ML-r²SCAN predicts that Mg4Al4Sn5 (I4/m) has a Drude plasma frequency of 5.24 eV.
ML-r²SCAN gives ErHf10Mn2Si9 (P-42m) a Drude plasma frequency of 1.84 eV.
ML-r²SCAN predicts that MgRu25Zn3Si (P-1) has a Drude plasma frequency of 3.18 eV.
ML-r2SCAN, from the Fermi surface predicts that CeThIr4 (F-43m) has a mean plasma frequency of 2.56 eV.
ML-r²SCAN gives LaSi2 (I41/amd) a Drude plasma frequency of 4.97 eV.
ML-r²SCAN gives Sc4GaAl3 (I4/mmm) a Drude plasma frequency of 3.27 eV.
ML-r²SCAN gives PuIrC2 (Fm-3m) a Drude plasma frequency of 2.09 eV.
ML-r²SCAN predicts that Y2Ni3Si (R-3m) has a Drude plasma frequency of 4.28 eV.
ML-r²SCAN predicts that Nb3WSi4 (Pm) has a Drude plasma frequency of 3.49 eV.
ML-r²SCAN gives Y2FePt3Ge4 (Pmm2) a Drude plasma frequency of 2.72 eV.
ML-r²SCAN gives Ru9Fe4Al11 (Cmmm) a Drude plasma frequency of 2.81 eV.
ML-r2SCAN+U predicts that CuVF4 (Fmm2) has a Drude plasma frequency of 0.77 eV.
ML-r²SCAN predicts that CaSmSc6Ir6 (R-3m) has a Drude plasma frequency of 3.60 eV.
ML-r²SCAN predicts that Cr8PdC4 (C2/m) has a Drude plasma frequency of 1.65 eV.
ML-r²SCAN gives Ti2CrPt9 (P4/mmm) a Drude plasma frequency of 3.44 eV.
ML-r²SCAN gives Mn4Co8Ge6Bi3 (R-3m) a Drude plasma frequency of 3.00 eV.